Estimated by a model fitted to DFT

formula	theory	W_sep [J m⁻²]
Fm-3m Co2MnGa(110) on Fd-3m LaPt2(110)	surrogate r²SCAN+rVV10	3.27